# Machine-learning estimates (not first-principles results)

With ML-DFT (r2SCAN), we obtain for the (111) face of cubic Ga1 K1 Sn7 (P-43m) an E_vac − EF of 3.9 eV.
Calculations on the (31-1) face of monoclinic Cu5 Si1 (C2/m) with ML-DFT (r2SCAN) yield an E_vac − EF of 4.9 eV.
With ML-DFT (r2SCAN), we obtain for the (11-22) surface of Pa3Ga (P63/mmc) an E_vac − EF of 3.5 eV.
With ML-DFT (r2SCAN), we obtain for the (11-20) surface of CrMnGaC (R3m) an E_vac − EF of 4.3 eV.
With ML-r2SCAN+rVV10, we obtain for the (001) face of tetragonal Ba1 La4 (I4/mmm) an E_vac − EF of 2.5 eV.
With ML-r2SCAN+rVV10, we obtain for the (110) surface of Y6RhZn5 (Cmmm) an E_vac − EF of 3.3 eV.
With ML-DFT (r2SCAN), we obtain for the (10-12) face of trigonal Ag1 S3 Sc2 (P-3m1) an E_vac − EF of 3.8 eV.
Calculations on the (01-12) face of rhombohedral Co1 Ni1 (R-3m) with ML-DFT (r2SCAN) yield an E_vac − EF of 4.9 eV.
Calculations on the (111) face of cubic Hf1 Ni1 (Fd-3m) with ML-DFT (r2SCAN) yield an E_vac − EF of 3.5 eV.
With ML-DFT (r2SCAN), we obtain for the (100) surface of Ta3GaSi (Pmc21) an E_vac − EF of 4.3 eV.
With ML-DFT (r2SCAN), we obtain for the (001) face of orthorhombic C2 Ga1 V5 (Immm) an E_vac − EF of 4.4 eV.
Calculations on the (11-20) face of rhombohedral Bi1 Mo6 Se8 (R-3) with ML-DFT (r2SCAN) yield an E_vac − EF of 5.2 eV.
With ML-DFT (r2SCAN), we obtain for the (0001) surface of Mg3Co2Ni24As20 (R-3m) an E_vac − EF of 4.6 eV.
With ML-r2SCAN+rVV10, we obtain for the (111) face of tetragonal Cd1 Ru1 Y2 (P4/mmm) an E_vac − EF of 3.4 eV.
With ML-DFT (r2SCAN), we obtain for the (20-21) surface of MgFeGe (P-62m) an E_vac − EF of 4.0 eV.
With ML-DFT (r2SCAN), we obtain for the (0001) face of rhombohedral Au1 Cd4 Ge4 In2 Y2 (R-3m) an E_vac − EF of 4.1 eV.